At the ML-r2SCAN level, IrPd9Cu2 [P4/mmm] shows a plasma frequency ωp of 4.32 eV.

According to ML-r2SCAN, LaPt2PN [Cmcm] has a plasma frequency ωp of 3.62 eV.

At the ML-r2SCAN level, BaLaMg12Si4 [P4/mmm] shows a plasma frequency ωp of 3.27 eV.

According to ML-r2SCAN, Fe3Mn [P2/m] has a plasma frequency ωp of 4.80 eV.

According to ML-r2SCAN, LaPt2SnP [P4/nmm] has a plasma frequency ωp of 4.10 eV.

According to ML-r2SCAN, ScCoCuAl [I4mm] has a plasma frequency ωp of 3.80 eV.

At the ML-r²SCAN+rVV10 level, In4Re3TeAs5P2 [R-3m] shows a plasma frequency ωp of 1.82 eV.

According to ML-r2SCAN, ScNi8Ga2 [C2/m] has a plasma frequency ωp of 3.30 eV.

According to ML-r2SCAN, Ba2TaIn17Fe5Cu4 [P4/mmm] has a plasma frequency ωp of 2.48 eV.

At the ML-r2SCAN level, V3SeS3 [I4132] shows a plasma frequency ωp of 0.81 eV.

At the ML-r²SCAN, from the Fermi surface level, AgScZr2Te6 [P-31m] shows an average plasma frequency ωp of 0.99 eV.

According to ML-r2SCAN, BaSrZn2Ga3 [P4/nmm] has a plasma frequency ωp of 3.92 eV.

According to ML-r2SCAN, Y2Au4Ga3Ge [P-4m2] has a plasma frequency ωp of 5.18 eV.

At the ML-r2SCAN level, Ni6IrZn5 [Immm] shows an intraband plasma energy at the r2SCAN level of 3.48 eV.

At the ML-r2SCAN level, Sc2La3Si3 [P-42m] shows a plasma frequency ωp of 1.60 eV.

At the ML-r2SCAN level, Ir2TiIn [I4/mmm] shows a plasma frequency ωp of 4.72 eV.

According to ML-r2SCAN, Ca6Sn9Sb4MoRh12W4 [I-4] has a plasma frequency ωp of 1.35 eV.

According to ML-r2SCAN, Ti2NiP2 [P321] has a plasma frequency ωp of 1.51 eV.

According to ML-r2SCAN, Mn2Ni3P [P-3m1] has a plasma frequency ωp of 3.52 eV.

At the ML-r²SCAN+rVV10 level, Ba7TeSe5 [C222] shows a plasma frequency ωp of 1.16 eV.

At the ML-r²SCAN+rVV10 level, Y8CSi3Sn3 [R-3m] shows a plasma frequency ωp of 1.70 eV.

According to ML-r²SCAN+rVV10, MnNbTeSe [P1] has a plasma frequency ωp of 1.18 eV.

At the ML-r2SCAN level, HfZrTi2Mn2B12 [Fmm2] shows an intraband plasma energy at the r2SCAN level of 2.97 eV.

At the ML-r2SCAN level, MnCo2Pd9 [P4/mmm] shows a plasma frequency ωp of 5.40 eV.

At the ML-r²SCAN, from the Fermi surface level, Lu2CoAl3 [R-3m] shows an average plasma frequency ωp of 3.49 eV.

At the ML-r2SCAN level, YPaGe2P2 [Immm] shows a plasma frequency ωp of 4.13 eV.

According to ML-r2SCAN, Ti4TaRe [P4/mmm] has a plasma frequency ωp of 4.04 eV.

According to ML-r2SCAN, Pt2HfAu4Sb4 [Pnma] has a plasma frequency ωp of 2.86 eV.

According to ML-r²SCAN, from the Fermi surface, PtSbTe [P213] has an average plasma frequency ωp of 3.90 eV.

According to ML-r²SCAN+rVV10, Ba3CuSn2Au5 [R-3m] has a plasma frequency ωp of 3.26 eV.

According to ML-r2SCAN, Ti3Pd2Pt [Cmmm] has a plasma frequency ωp of 4.79 eV.

At the ML-r2SCAN level, VAg2Mo3S10 [Imma] shows a plasma frequency ωp of 1.11 eV.